Machine-learning estimates, not calculations

ML-HSE06 gives the molybdenum–tellurium complex (Mo_Ga–Te_P) in gallium phosphide (remark: shallow levels aren't counted) a double donor level (+2/+1) above Ev of 0.69 eV.
estimated HSE06 predicts that the silver–niobium complex (Ag_In–Nb_Zn) in IGZO in P2/m (an ordered alloy) has a pair binding energy (Ag_In^-2 + Nb_Zn^+2 -> (Ag_In-Nb_Zn)^0, positive means attraction) of 1.38 eV.
ML-HSE06 gives the aluminum–nickel complex (Al_Hf–Ni_i) in hafnon (hafnium silicate) (remark: shallow levels aren't counted) a triple donor level (+3/+2) below Ec of 7.21 eV.
ML-estimated HSE06 gives the nitrogen–nickel complex (N_O–Ni_i) in magnesium oxide a pair binding energy (Fermi level at the valence band maximum, positive means attraction) of -1 eV.
ML-estimated HSE06 gives the barium–phosphorus complex (Ba_Ga–P_N) in gallium nitride (remark: shallow levels aren't counted) a transition level (+4/+1) below Ec of 2.71 eV.
ML-estimated HSE06 predicts that the barium–lithium complex (Ba_In–Li_i) in CuAu-I ordered InGaAs2 in P-4m2 (an ordered alloy) has a pair binding energy (Fermi level in the middle of the gap, positive means attraction) of 0.46 eV.
ML-estimated HSE06 gives Ti on Hf's site next to interstitial H in HfO2 in Pca21 a pair binding energy (Ti_Hf^-1 + H_i^+1 -> (Ti_Hf-H_i)^0, positive means attraction) of 0.5 eV.
surrogate HSE06 predicts that the germanium–titanium complex (Ge_Hf–Ti_Zr) in HZO in Pc (an ordered alloy) has a pair binding energy (Ge_Hf^+1 + Ti_Zr^0 -> (Ge_Hf-Ti_Zr)^+1, positive means attraction) of 0.24 eV.